FrGeTe2 (C2/c) by ML-r²SCAN+rVV10 -> predicted band gap 1.10 eV
LuVO3 (Pnma), neutral O vacancy, O-rich by ML-r²SCAN -> formation energy 6.28 eV
LuAgTe2 (Pm) by ML-r²SCAN -> hole mass 0.34 m_e
AlCuS5Zn3 (P1) by ML-r²SCAN+rVV10 -> mean lattice thermal conductivity with one isotope of each element at 300 K by the Boltzmann equation in r2SCAN 11.5 W/(m K)